Machine-learning estimates for possibly hypothetical materials:

Calculations on NbCr2 on β-Ga2O3(100) with ML-DFT (r2SCAN) yield a specific interfacial energy of -0.61 J/m².
Calculations on an AgIn5Se8(001)/Si(110) junction with ML-r²SCAN+rVV10 (remark: this method failed a lab check) yield an ideal work of separation of 1.00 J/m².
With ML-r²SCAN+U, we obtain for CaNa4O8Pu3 in R3m, #160 an enthalpy of formation of -2.80 eV atom⁻¹.
With ML-r²SCAN with hybrid band edges, we obtain for an amorphous Si0.9Sc0.1O1.95 gate dielectric on 4H-SiC (remark: a learned potential made the glass; this method failed a lab check) a conduction band offset (Si0.9Sc0.1O1.95 relative to 4H-SiC) of 2.94 eV.
With ML-r²SCAN+rVV10, we obtain for MoH2S2O2 in Amm2 a K0 of 30.9 GPa.
Calculations on a Si(110)/GdAlO3(001) junction, lattice match 2 with ML-r²SCAN+rVV10 (remark: this method failed a lab check) yield an ideal work of separation of 2.11 J/m².
Calculations on a-Si–Mg–P–O (27.7 at.% Si, 6 at.% Mg, 1.4 at.% P and 64.9 at.% O) with ML-r²SCAN+rVV10 (remark: a learned potential made the glass) yield a Young modulus of 70 GPa.
With ML-r²SCAN with HSE06 band edges, we obtain for Si on the Sb site in FeNbSb in F-43m, #216 (remark: further charges may be stable) a donor level (+/0) above Ev of 0.21 eV.
Calculations on Ni on Ba's site in BaAu2Te2S6 in P-1 with ML-r²SCAN+rVV10 with HSE06 band edges (remark: further charges may be stable) yield an acceptor level (0/-) above Ev of 1.27 eV.
With ML-DFT (r2SCAN), we obtain for a neutral Mg monovacancy in AgInMg in P-62m, #189 (in the magnesium-rich limit) a defect formation enthalpy ΔHf of 0.80 eV.
With ML-DFT (r2SCAN), we obtain for NNb3Ni3 in Fd-3m, #227 an enthalpy of formation of -0.57 eV atom⁻¹.
With ML-DFT (r2SCAN), we obtain for Co2CrSc2 in Immm, #71 an estimated VBM–CBM gap of 0.00 eV.
With ML-r²SCAN with HSE06 band edges, we obtain for Li on the Zn site in HgS2Zn in Pna2_1, #33 (remark: further charges may be stable) an acceptor level (0/-) above Ev of 0.07 eV.
With ML-DFT (r2SCAN), we obtain for a Co8Nb3Zn(10-11) slab in R3m, #160 an adsorption energy of OH calculated with the r²SCAN functional of -1.61 eV.
Calculations on As2O5Pd in C2/c, #15 (T/K = 300) with ML-r²SCAN+rVV10 yield a kL (no isotope scattering) of 4.1 W/(m·K).
Calculations on a NaP3Sn2(11-1) slab in Cc, #9 with ML-DFT (r2SCAN) yield a γ_surf of 0.52 J/m².
Calculations on F on the O site in GeO2 in P4_2/mnm, #136 with ML-DD-RSH-CAM (remark: further charges may be stable) yield a donor level (+/0) above Ev of 5.14 eV.
Calculations on a Si monovacancy in As4GeSiZn2 in I-4, #82 (in the growth regime where the defect forms most readily) with ML-r²SCAN+rVV10 with HSE06 band edges (remark: further charges may be stable) yield a defect formation energy at mid-gap of 1.60 eV.
Calculations on a-Mg–Ga–O–N (43.2 at.% Mg, 8.8 at.% Ga, 31.2 at.% O and 16.8 at.% N) with an ML model of a learned potential yield a density (d) of 3.19 g/cm^3.
Calculations on Ni6AuZn in Fm-3m with ML-DFT (r2SCAN) yield a K0 of 194 GPa.
With ML-DFT (r2SCAN), we obtain for Sc4Si3Se in Cmcm a Drude plasma frequency of 2.88 eV.
Calculations on CaLi2ZrF8 in I-4 with ML-hybrid DFT (HSE06) yield an estimated VBM–CBM gap of 8.68 eV.
With ML-r²SCAN with HSE06's shift, we obtain for a-Ta–Hf–Si–Ge–O (17.4 at.% Ta, 5.8 at.% Hf, 4 at.% Si, 3.3 at.% Ge and 69.6 at.% O) (remark: a learned potential made the glass; this method failed a lab check) an estimated Tauc optical gap of 4.91 eV.
With ML-DFT (r2SCAN), we obtain for amorphous SiO2/HfO2 with an oxide layer of 75% Sr and 25% W (remark: a learned potential made the glass; this method failed a lab check; the HfO2 is largely crystalline) a Vt shift of -0.915 V.